Calculated results with some random noise added

Task: estimate the approximate HSE06 result for a vacant O site directly beside a vacant O site in rutile GeO2.
Answer: thermodynamic +2/+1 level above the valence band 2.5 eV

Q: What does approximate HSE06 give for Cu in place of one Zn atom in wurtzite ZnO?
A: The transition level above valence band (+1/0) is -0.19 eV.

Task: estimate the approximate r2SCAN result for mobile interstitial F with charge -1 in HfO2 (polar orthorhombic).
Answer: diffusion barrier (along [1 0 0]) 0.73 eV

Task: estimate the approximate HSE06 result for a H atom at an interstitial site paired with an O_i interstitial in Hf0.5Zr0.5O2 in hafnia's polar orthorhombic form, with Hf and Zr in alternate (001) planes.
Answer: thermodynamic charge transition level (+2/+1) from the valence band 0.86 eV

Q: What does approximate HSE06 give for Sc substituting for Si beside substitutional Cl on the C sublattice in 4H-SiC?
A: The position of the -1/-2 level above the VBM is 2.85 eV.

Task: estimate the approximate r2SCAN result for diffusing Na interstitials carrying total charge +1 in ZnTe in F-43m (zinc-blende).
Answer: energy barrier for diffusion (excluding formation) (in all three dimensions) 1.14 eV

Q: What does approximate HSE06 give for the nearest-neighbour pair of the Mg-on-Al substitution and the N-on-O substitution in rhombohedral LaAlO3?
A: The position of the -1/-2 level above the VBM is 1.86 eV.

Task: estimate the approximate HSE06 result for the +3 state of B(i) in α-quartz SiO2.
Answer: kinetic barrier to long-range diffusion (along [0 0 1]) 1.04 eV

Q: What does approximate HSE06 give for Si on Al's site next to a vacancy of O in theta-Al2O3 in C2/m (remark: Si_Al–v_O(+3) has rearranged away from the named sites)?
A: The stabilization energy of the pair in Si_Al(+1) + v_O(+2) → Si_Al–v_O(+3) is -0.67 eV.

Q: What does approximate HSE06 give for the Al_La-Zr_La pair in hexagonal La2O3 (remark: the host may rearrange around Al_La–Zr_La(+2))?
A: The binding energy (positive if they attract) (Al_La(+1) + Zr_La(+1) → Al_La–Zr_La(+2)) is 0.42 eV.

Q: What does approximate HSE06 give for C at a site normally held by As adjacent to O occupying one As site in zinc-blende AlAs in F-43m?
A: The binding energy (positive if they attract) (C_As(-1) + O_As(-1) → C_As–O_As(-2)) is -0.26 eV.

Q: What does approximate r2SCAN give for vacancy-mediated germanium diffusion in C in Fd-3m (diamond-cubic, on C's site, paired with a vacancy of C, charge -2)?
A: The long-range migration barrier (in all three dimensions) is 8.13 eV.

Task: estimate the approximate HSE06 result for Ti on the Si sublattice immediately neighbouring a vacancy left by a missing N atom in β-Si3N4.
Answer: binding energy (positive if they attract) (Fermi level at the valence band's top) 0.35 eV

Task: estimate the approximate r2SCAN result for Au migration by the vacancy mechanism in W in Im-3m (bcc, on W's site, paired with a vacancy of W).
Answer: rate-limiting migration barrier (in all three dimensions) 2.12 eV

Task: estimate the approximate HSE06 result for oxygen substituting for arsenic beside magnesium replacing a gallium atom in cubic GaAs.
Answer: distance of the 0/-1 level below the conduction band 0.14 eV

Task: estimate the approximate HSE06 result for Be on B's site next to C on As's site in zinc-blende BAs (remark: Be_B–C_As(0) may not be converged).
Answer: thermodynamic charge transition level (0/-1) from the valence band -0.12 eV